Cs2Rb2Zr2N2O9 (space group Pnma), temperature: 300 | ML-r²SCAN+rVV10 | isotope-pure κph at room temperature, averaged over directions (BTE, r2SCAN) 0.76 W/mK